ML estimates for materials that may not exist:

La3Si gate electrode on HfO2 by ML-r²SCAN (remark: a learned potential made the glass; this method failed a lab check) → EWF 3.26 eV
crystalline AlV on amorphous HfO2 with 7 O/nm² between them by ML-r²SCAN (remark: a learned potential made the glass; this method failed a lab check) → EWF 3.81 eV
crystalline NbRu gate electrode on Al2O3 by ML-r²SCAN (remark: a learned potential made the glass; this method failed a lab check) → EWF 4.27 eV
crystalline Mo3Zn gate electrode on HfO2 by ML-r²SCAN (remark: a learned potential made the glass; this method failed a lab check) → EWF 4.02 eV
crystalline Mo3HfC4 gate electrode on HfO2 by ML-r²SCAN (remark: a learned potential made the glass; this method failed a lab check) → EWF 4.25 eV
Al3Ru gate electrode on HfO2 by ML-r²SCAN (remark: a learned potential made the glass; this method failed a lab check) → EWF 3.47 eV
crystalline MoVN2 gate electrode on HfO2 by ML-r²SCAN (remark: a learned potential made the glass; this method failed a lab check) → EWF 3.99 eV
largely disordered PtSc gate electrode on SiO2 by ML-r²SCAN (remark: a learned potential made the glass; this method failed a lab check) → EWF 3.41 eV
CrPt gate electrode on ZrO2 by ML-r²SCAN (remark: a learned potential made the glass; this method failed a lab check) → EWF 4.41 eV
InZn gate electrode on ZrO2 by ML-r²SCAN (remark: a learned potential made the glass; this method failed a lab check) → EWF 3.94 eV
largely disordered NiPb gate electrode on ZrO2 by ML-r²SCAN (remark: a learned potential made the glass; this method failed a lab check) → EWF 4.12 eV
W3Ru gate electrode on HfSiO4 by ML-r²SCAN (remark: a learned potential made the glass; this method failed a lab check) → EWF 4.34 eV
Ba3Cd on amorphous Al2O3 by ML-r²SCAN (remark: a learned potential made the glass; this method failed a lab check) → EWF 3.26 eV
largely disordered Tl3Ti on amorphous HfO2 by ML-r²SCAN (remark: a learned potential made the glass; this method failed a lab check) → EWF 3.69 eV
crystalline SiIr on amorphous HfO2 with 7 O/nm² between them by ML-r²SCAN (remark: a learned potential made the glass; this method failed a lab check) → EWF 4.57 eV
HfAl gate electrode on Al2O3 by ML-r²SCAN (remark: a learned potential made the glass; this method failed a lab check) → EWF 3.76 eV